ML estimates for known or invented materials:

crystal  symmetry  system  method  remark  result
BaV<sub>3</sub>O<sub>7</sub>  R-3  -  ML-r2SCAN+U+rVV10  -  estimated E<sub>g</sub> 1.54 eV
Ta3Au on BAs(110)  -  -  ML-DFT (r2SCAN)  -  interface energy E<sub>int</sub> 1.05 J/m2
Y3HoNi4  P4/mmm  neutral Y vacancy, Y-rich  ML-DFT (r2SCAN)  -  energy of formation 2.49 eV
Zr–Ta–Ba–Al–O glass (14.3 at.% Zr, 11.2 at.% Ta, 6.8 at.% Ba, 1.7 at.% Al and 66 at.% O)  -  -  ML-r2SCAN with HSE06's shift  a learned potential made the glass; this method failed a lab check  estimated optical band gap (Tauc) 5.07 eV
C<sub>22</sub>H<sub>20</sub>F<sub>12</sub>HgN<sub>4</sub>P<sub>2</sub>  P-1  Zr on the H site (Zr<sub>H</sub>)  ML-hybrid DFT (HSE06)  further charges may be stable  charge-state transition level (0/-) referenced to the VBM 3.69 eV
CuHgBe<sub>2</sub>GaTe<sub>5</sub>  P2<sub>1</sub>  Ga monovacancy (V<sub>Ga</sub>)  ML-hybrid DFT (HSE06)  further charges may be stable  charge-state transition level (0/-) referenced to the VBM 0.14 eV
Ti<sub>2</sub>Ni<sub>8</sub>Au<sub>3</sub>Al<sub>2</sub>Si  R-3m  -  ML-DFT (r2SCAN)  -  estimated E<sub>g</sub> 0.00 eV
CoAl (110) bonded to ZrN (001)  -  -  ML-r2SCAN+rVV10  this method failed a lab check  work of interfacial separation per unit area 2.66 J/m2